Formula, Space group, System, Theory, Remark, Result
La3Au gate electrode on amorphous HfO2, -, -, ML-r²SCAN, a learned potential made the glass, work of separation with slabs frozen at the interface geometry 3.12 J m⁻²
junction between Ge and In0.25Al0.75As0.375P0.625 on a (001) Ge substrate, -, -, ML-HSE06 with spin–orbit coupling, this method failed a lab check, valence band offset ΔEv (positive if lower in In0.25Al0.75As0.375P0.625) 1.24 eV
Bi3InPb2Se8, P212121, "Pb vacancy, in the growth that favours it most", ML-r2SCAN+rVV10 with HSE06 band edges, further charges may be stable, formation energy (EF = Eg/2) 0.70 eV
junction between KTaO3 and K0.5Ag0.5NbO3 on a (001) K0.5Ag0.5TaO3 substrate, -, -, an ML model of a dielectric-dependent hybrid with spin–orbit coupling, this method failed a lab check, conduction band offset ΔEc (positive if lower in KTaO3) -0.60 eV
SnPHO5, No. 2, "(1 0 1) facet, from the bulk band edges", ML-HSE, -, IP 9.39 eV
Cs3ClO, No. 8, (0 1 0) facet, ML-r2SCAN+rVV10, -, IP 2.28 eV
1L-SnS2/Pt(110) interface, -, -, ML-r2SCAN+rVV10, -, unrelaxed interfacial cleavage energy 2.15 J m⁻²
Ag3PdN (silver palladium nitride), No. 164, -, ML-r²SCAN, -, bulk modulus B0 125 GPa
Ti2NbSe, Cmcm, -, ML-r²SCAN, -, bulk modulus B0 145 GPa
amorphous Al42B39La19 oxide, -, -, ML-r2SCAN+rVV10, a learned potential made the glass, volumetric mass density 3.60 g/cc
Ba10Ta6O25 (barium tantalum oxide), No. 174, -, ML-r2SCAN+rVV10, -, ΔHf -3.32 eV per atom
TeUCl6, No. 43, (1 1 0) facet, an ML model of the study of adsorption in HSE06 (starting from r2SCAN's structures), -, energy of hydrogen adsorption with the Heyd–Scuseria–Ernzerhof (HSE06) functional 0.07 eV
TiNiC (titanium nickel carbide), No. 129, -, "ML-r2SCAN, quasi-harmonic to first order", -, average linear CTE at 300 K (r2SCAN) 7.5 ppm/°C
MgNi3B4O10, P1, "neutral O vacancy, O-rich", ML-r2SCAN+U, -, defect formation energy 6.06 eV
Ti-Ga compound Ti6Ga7, No. 166, -, ML-r²SCAN, -, electron-phonon resistivity at 300 K 58 micro-ohm cm
ZnGeTeO6, No. 164, -, ML-HSE, -, electronic contribution to the dielectric constant 3.74
Sr2MgAl2Si3O12, No. 2, "(-1 1 1) facet, from the bulk band edges", ML-r²SCAN, -, IP 7.36 eV
Fr7Y14Cu9BiSbS32, No. 2, "(3 0 -2) facet, from the bulk band edges", ML-r²SCAN, -, IP 4.25 eV
CuAg2RuS8 (copper silver ruthenium sulfide), No. 1, -, ML-r²SCAN, -, estimated energy gap 0.00 eV
LaSmTa2O8 (lanthanum samarium tantalum oxide), No. 5, -, ML-r²SCAN, without LO-TO splitting, ω_max(Γ) 815 1/cm
InBr (indium bromide), No. 63, Na interstitial defect, "an ML model of the study of a defect (r2SCAN, against HSE06's band edges)", further charges may be stable, defect formation energy at mid-gap under the most favorable growth conditions 0.94 eV
MgZnSe2, I-42d, Mn on Mg's site, ML-HSE, further charges may be stable, (-/0) level relative to the valence band maximum 3.19 eV
ZnV2O6 (zinc vanadium oxide), No. 14, -, "ML-r2SCAN, with HSE06's ε∞", -, low-frequency dielectric constant 29.8
ScCu2Ga/SiGe(110) interface, -, -, ML-r2SCAN with HSE06 band edges, this method failed a lab check, electron barrier height 0.50 eV